Ti5C2F12 (P-43m) by ML-GW (G0W0 from r²SCAN) -> estimated electronic band gap 3.8 eV
NbCr2 on O-terminated diamond(001) by ML-r²SCAN with HSE06 band edges (remark: this method failed a lab check) -> Ec − EF at the interface 3.2 eV
triclinic C7H15N3O6 (P1) by ML-r²SCAN+rVV10 -> estimated electronic band gap 4.7 eV
orthorhombic Ga3Pt5 (Cmmm), (041) slab by ML-r²SCAN -> surface energy σ 1.3 J/m^2
tetragonal Au9Sn3In3ScBa14 (P4/mmm) by ML-r²SCAN -> bulk modulus B 33 GPa
orthorhombic V4CaO11 (Cmcm), interstitial Ca (Ca_i) diffusion, ion charge: 2, path: the easiest by ML-r²SCAN on a learned potential's paths -> migration barrier Em 1.1 eV
tetragonal PdTi7Rb16Br31F15 (I4/mmm) by ML-r²SCAN -> estimated electronic band gap 1.5 eV
amorphous Si41Ta25Sr18La16 oxide by ML-r²SCAN (remark: a learned potential made the glass) -> estimated gap with tail states 4.2 eV